Machine-learning estimates for known or invented materials (not calculations)

ML-r2SCAN+rVV10 with HSE06 band edges gives N$_{Te}$ in Ba$_2$CaTe$_3$ in P$\bar{3}$m1 (remark: further charges may be stable) a transition level above valence band (0/-1) of 1.05 eV.